Properties predicted by machine learning for known or invented materials (not first-principles results)

ML-r2SCAN with HSE06 band edges run on AgHg2AlS4 [I-42m], N on S's site (remark: further charges may be stable) finished: trap level E_t − E_v (+1/0) = 0.38 eV
ML-r2SCAN+rVV10 run on amorphous Ga50Ta25Ba18Sr7 oxynitride with 44% N (remark: a learned potential made the glass) finished: E = 84 GPa
ML-DFT-r2SCAN run on strontium ruthenium aluminum germanide (SrRuAl4Ge2) [P4/mmm, No. 123] finished: estimated VBM–CBM gap = 0.00 eV
ML-DFT-r2SCAN run on Zr14Co8Re3Pt7 intermetallic [P2_1, No. 4] finished: shear elastic modulus = 62 GPa
ML-r2SCAN+rVV10 run on amorphous SiO2–Na2O–Al2O3 (67.5 mol% SiO2, 17.2 mol% Na2O, 15.2 mol% Al2O3) (remark: a learned potential made the glass) finished: volumetric mass density = 2.39 g/cm³
ML-DD-r2SCANH with spin-orbit coupling run on barium calcium platinum oxide (Ba3Ca4Pt2O11) [P1, No. 1] finished: estimated VBM–CBM gap = 4.57 eV
ML-DFT-r2SCAN run on CaAl2PdO6 [Cmcm] finished: bulk modulus B_0 = 128 GPa
ML-r2SCAN+rVV10 run on amorphous La47B22N31 (at.%, mass density 2.210 g cm⁻³) (remark: a learned potential made the glass) finished: formation energy per atom = -0.99 eV atom⁻¹
ML-HSE06+SOC run on silicon/InxAl1−xAs (x = 0.1875) on GaAs(110) (remark: this method failed a lab check) finished: conduction-band offset (second layer minus the first layer) = 0.44 eV
ML-DFT-HSE06 run on H11 O1 Ti4 [P1, No. 1] finished: electronic contribution to the dielectric constant = 8.5
ML-r2SCAN+rVV10 run on two-layer LaPS4 (remark: this method failed a lab check) finished: work of adhesion (W_ad) = 0.241 J/m2
ML-DFT-r2SCAN run on Hg1 Mo5 O32 Ta1 Y9 [P2, No. 3] finished: static relative permittivity = 22.3
ML-DFT-PBEsol run on Ge1 La4 Te3 [Cmmm, No. 65] finished: shear elastic modulus = 30.8 GPa
ML-DFT-r2SCAN run on Bi1 C1 Mo1 [P4/nmm, No. 129], (001) surface finished: oxygen adsorption energy calculated with the r²SCAN functional = 1.69 eV
ML-DFT-r2SCAN run on film of crystalline gallium on alumina, interfacial oxygen 4.5 nm⁻² (remark: a learned potential made the glass; this method failed a lab check) finished: EWF = 4.63 eV
ML-r2SCAN+rVV10 run on Ge2TeSe2S [I4mm] finished: m_h* = 0.96 m_e
ML-r2SCAN+rVV10 run on amorphous Si62B15Mg13Na10 oxide (remark: a learned potential made the glass) finished: formation energy per atom = -2.86 eV atom⁻¹
ML-r2SCAN with HSE06 band edges run on F1 Mg1 Sb1 Sr1 [P4/nmm, No. 129], As on the Sb site (As_Sb), in the growth environment that most promotes this defect (remark: further charges may be stable) finished: formation energy with the Fermi level at midgap = 0.05 eV
ML-DFT-r2SCAN run on SrMgZn10 intermetallic [Pmmm, No. 47], (001) surface finished: work function Φ = 3.30 eV
ML-DFT-r2SCAN run on Tl in Co at 800 K finished: segregation free energy at grain boundaries (ΔF_seg) = -0.91 eV
ML-r2SCAN+rVV10 with HSE06 band edges run on gallium phosphide (110)/Na3AgO2(112) interface finished: valence-band offset (film minus the substrate) = -0.03 eV
ML-DFT-r2SCAN run on VNi2 on Si(111) finished: interfacial energy γ = -0.43 J/m2
ML-DFT-r2SCAN run on silver(I) arsenate (Ag3AsO4) [P-43n, No. 218] finished: electron effective mass = 0.31 m_e
ML-r2SCAN+rVV10 with HSE06 band edges run on ML titanium trisulfide supported on zirconium silicon telluride (remark: this method failed a lab check) finished: φ_Bn = 0.37 eV
ML-PBE0 run on HfMnO4 [I41/a] finished: electronic contribution to the dielectric constant = 5.90
ML-DFT-r2SCAN run on scandium aluminate (ScAlO3) [C2/m, No. 12], single Al ↔ Sc site swap, charge: 0 finished: formation energy of a close antisite pair = 0.93 eV
ML-r2SCAN with HSE06 band edges run on thulium platinum antimonide (TmPtSb) [F-43m, No. 216], Ge on the Sb site (Ge_Sb) (remark: further charges may be stable; 4f levels left out) finished: trap level E_t − E_v (0/-1) = 0.00 eV
ML-r2SCAN+rVV10 run on Pd(001) on LiCl(110) (rock salt structure) (remark: this method failed a lab check) finished: separation work = 0.78 J/m2
ML-DFT-r2SCAN run on Ca3 Cl1 O21 Rb1 Ta6 [F222, No. 22] (remark: without LO-TO splitting) finished: ω_max(Γ) = 971 cm^-1
ML-DFT-r2SCAN run on ZnAl14Pd [Amm2] finished: shear elastic modulus = 36.0 GPa
ML-DFT-r2SCAN run on BaPdZn2 intermetallic [R3m, No. 160] finished: unscreened plasma frequency = 4.87 eV
ML-DFT-r2SCAN run on Pd6Ga5 [C2/m], neutral Pd vacancy, Pd-rich finished: ΔE_f = 1.23 eV